1. K3YO3 (P21/c), (11-3) surface: ML-r2SCAN meta-GGA IP 2.71 eV
2. C16H28CdN2O10Se4 (P-1, no. 2): ML-r²SCAN+rVV10 hole mass 6.3 m0
3. (001) ordered CuPTe0.5Se1.5 surface (P2_1, no. 4): ML-r2SCAN meta-GGA IP 5.06 eV
4. a-ZrO2 with a crystalline SrSb overlayer: ML-r2SCAN meta-GGA (remark: a learned potential made the glass) rigid work of separation 1.95 J/m2
5. Al4InAgTe8 (P-42m, no. 111): ML-r2SCAN meta-GGA εs 10.2
6. Hf(10-10) on top of Sb2Se3(100), fit 2: ML-r²SCAN+rVV10 with HSE06 band edges (remark: this method failed a lab check) Schottky barrier height for electrons 0.46 eV
7. P dissolved in Co (hcp) at 600 K: ML-r2SCAN meta-GGA grain-boundary segregation free energy ΔG_seg -0.79 eV
8. β-AlGaO3/β-(Al0.375Ga0.625)2O3 heterojunction on β-Al0.5In0.5GaO3(010): an ML model of a dielectric-dependent hybrid+SOC (remark: this method failed a lab check) VBO (β-AlGaO3 − β-Al0.75Ga1.25O3) -0.03 eV
9. BiPbBa2O6 (C2/m, no. 12): ML-r2SCAN meta-GGA predicted VBM–CBM gap 0.00 eV
10. (0001) InBi3Se6 surface (R3m, no. 160): ML-r2SCAN meta-GGA IP 6.08 eV
11. Ni7V5 (C2/m, no. 12): ML-r2SCAN meta-GGA ħω_p 2.18 eV
12. (11-26) Lu3N2 surface (R-3m, no. 166): ML-r2SCAN meta-GGA work function 2.73 eV
13. CsTeCN (Pnma), (010) surface, from the bulk band edges: ML-HSE06 hybrid DFT IP 5.32 eV
14. amorphous Sb17Ga16Se67: ML-r²SCAN+D3 (remark: a learned potential made the glass) predicted gap without tail states 1.29 eV
15. WSi2N4 monolayer supported on NiAl(110): ML-r²SCAN+rVV10 unrelaxed W_sep 0.34 J/m2
16. (111) PtRhP surface (F-43m, no. 216): ML-DFT (PBEsol) surface energy σ 1.24 J/m2